Estimated by a model fitted to DFT

Within ML-HSE06, Re migration by the interstitial mechanism in SiC (P63mc) (4H, charge +3) is found to have a migration barrier of 2.99 eV. Bi_i migration in zinc telluride (charge state +1) was studied in estimated r2SCAN, where its migration barrier equals 0.86 eV. Within ML-predicted HSE06, Br_i migration in gallium phosphide (charge state +1) is found to have a migration barrier of 1.29 eV. Within ML-predicted r2SCAN, Sn_i migration in rhombohedral lanthanum aluminate (charge state +4) is found to have a migration barrier of 2.16 eV. Ni_i migration in zinc oxide (charge state +1) was studied in ML-r2SCAN, where its migration barrier equals 0.46 eV. Within ML-r2SCAN, V_Ga-mediated Ni_Ga diffusion in gallium nitride (charge state -4) is found to have a migration barrier of 2.19 eV. Within surrogate HSE06, Hf_i migration in tetragonal tin monoxide (charge state +2) is found to have a migration barrier of 1.46 eV. Within ML-predicted r2SCAN, Ar_i migration in aluminum nitride (charge state 0) is found to have a migration barrier of 0.98 eV.